{"compound": "ScNi4Sn3Ge3", "space_group": "I-43m, #217", "method": "ML-r²SCAN", "ratio of absorption cross-section to particle volume for a small sphere suspended in water at wavelengths of 700 to 1350 nm [μm²/μm³]": 4.24}
{"compound": "Hf4Fe3", "space_group": "P6/mmm, #191", "method": "ML-r²SCAN", "ratio of absorption cross-section to particle volume for a small sphere suspended in water at wavelengths of 700 to 1350 nm [μm²/μm³]": 4.04}
{"compound": "La3Ni2Ga3", "space_group": "Cmcm", "method": "ML-r²SCAN", "ratio of absorption cross-section to particle volume for a small sphere suspended in water at wavelengths of 700 to 1350 nm [μm²/μm³]": 5.57}
{"compound": "Ca3NiAu2Sn3", "space_group": "P-62m, #189", "method": "ML-r²SCAN", "ratio of absorption cross-section to particle volume for a small sphere suspended in water at wavelengths of 700 to 1350 nm [μm²/μm³]": 5.18}